Surrogate-model predictions

When rhombohedral Ti2O3(11-20) deposited on TaN(11-20) (P-62m) is calculated with estimated r2SCAN+rVV10, the work of separation is 2.73 J/m².
When monoclinic HfS3(001) deposited on SiO2(001) (I-42d) is calculated with estimated r2SCAN+rVV10, the work of separation is 0.3 J/m².
We ran estimated r2SCAN+rVV10 on P63/mmc Co(10-11) on Fm-3m PbS(100) (remark: this method failed a lab check: work of separation) and found that its work of separation is 1.84 J/m².
When Cmcm ZrSi(111) on Pnnm FeP2(010) is calculated with estimated r2SCAN+rVV10 (remark: this method failed a lab check: work of separation), the work of separation is 2.79 J/m².